- cubic HfN(100) on top of tetragonal ZrO₂(101), coincidence cell 3: ML-r²SCAN+rVV10 with HSE06 band edges (remark: this method failed a lab check) electron barrier 0.83 eV
- L12 VRh₃(100) on top of orthorhombic Rb₂P₃(011): ML-r²SCAN+rVV10 with HSE06 band edges (remark: this method failed a lab check) electron barrier 0.76 eV